Estimated by a model fitted to DFT

* 4H-SiC, In–F defect pair (In_C–Fᵢ): estimated DFT-HSE06 (remark: shallow levels aren't counted) (0/+) CTL below the CBM 2.1 eV
* monoclinic ZrO₂, N–Te defect pair (N_O–Te_O): ML-predicted DFT-HSE06 (remark: shallow levels aren't counted) (+/3+) CTL above the VBM 1.87 eV
* β-Ga2O3 (space group C2/m), Cu on Ga's site next to Y on Ga's site: estimated DFT-HSE06 Eb (positive means attraction) for neutral pair from neutral constituents 0.17 eV
* monoclinic HfO₂, As–Fe defect pair (As_Hf–Fe_Hf): estimated DFT-HSE06 (remark: shallow levels aren't counted) (0/+) CTL above the VBM 0.98 eV
* alpha-quartz SiO₂, F–Li defect pair (F_O–Liᵢ): ML-estimated DFT-HSE06 Eb (positive means attraction) for Fermi level at the valence band maximum -1.11 eV
* diamond cubic Si (space group Fd-3m), Cu on Si's site next to interstitial Cl: ML-predicted DFT-HSE06 Eb (positive means attraction) for (Cu_Si–Clᵢ)⁻ from Cu_Si²⁻ + Clᵢ⁺ 1.68 eV
* GaN (space group P63mc), P migration by the interstitial mechanism, wurtzite, charge +1: surrogate DFT-r2SCAN migration barrier 1.19 eV
* bixbyite In₂O₃ (space group Ia3̄), migration of the Br interstitial, q=+3: estimated DFT-HSE06 migration barrier 1.57 eV
* wurtzite AlN, La–Si defect pair (La_Al–Si_Al): ML-estimated DFT-HSE06 (remark: shallow levels aren't counted) (-/0) CTL above the VBM 5.34 eV
* sapphire (Al₂O₃), Al–O defect pair (Alᵢ–Oᵢ): ML-predicted DFT-HSE06 Eb (positive means attraction) for neutral pair from neutral constituents 8.34 eV
* wurtzite ZnO (space group P63mc), I on O's site next to a vacancy of Zn: surrogate DFT-HSE06 Eb (positive means attraction) for neutral pair from neutral constituents 4.9 eV